Machine-learning estimates, not calculations

quartz-type germanium dioxide, F at an interstitial site next to an Al atom occupying a Ge lattice site
functional: surrogate HSE06
remark: shallow levels aren't counted
(-/2-) thermodynamic transition level above the valence band edge: 3.14 eV

diamond (carbon), N at an interstitial site next to Co at an interstitial site
functional: ML-estimated HSE06
remark: shallow levels aren't counted
(+/0) thermodynamic transition level above the valence band edge: 1.52 eV

hafnium silicate (I41/amd), Sn atom occupying a Si lattice site next to a Fe atom occupying a Hf lattice site
functional: surrogate HSE06
remark: shallow levels aren't counted
(2+/+) thermodynamic transition level above the valence band edge: 0.24 eV

beta-silicon nitride, O at an interstitial site next to a Te atom occupying a N lattice site
functional: ML-HSE06
remark: shallow levels aren't counted
(+/0) thermodynamic transition level above the valence band edge: 1.95 eV